Rough figures, taken from calculations and perturbed at random.

For Zr migration by the vacancy mechanism in Rh (Fm-3m, fcc, on Rh's site, paired with a vacancy of Rh), the solute-vacancy binding energy (positive if they attract) at the approximate r²SCAN level of theory is 0.2 eV.
Approximate r²SCAN | vacancy-mediated Au diffusion on the Cu sublattice in copper (Cu) (Fm-3m, fcc) | solute-vacancy binding energy (positive if they attract) | about 0.1 eV
At the approximate r²SCAN level, the solute-vacancy binding energy (positive if they attract) for vacancy-mediated vanadium diffusion on the Mo sublattice in molybdenum (Mo) (Im-3m, bcc) is about -0.1 eV.
The predicted solute-vacancy binding energy (positive if they attract) for vacancy-mediated Zn diffusion on the Al sublattice in aluminum (Al) (Fm-3m, fcc), using approximate r²SCAN, is about 0.08 eV.
If you need the solute-vacancy binding energy (positive if they attract) for vacancy-mediated Mo diffusion on the Cu sublattice in copper (Cu) (Fm-3m, fcc), approximate r²SCAN gives about -0.03 eV.
The approximate r²SCAN functional places the solute-vacancy binding energy (positive if they attract) for Sn migration by the vacancy mechanism in Nb (Im-3m, bcc, on Nb's site, paired with a vacancy of Nb) at about 0.4 eV.
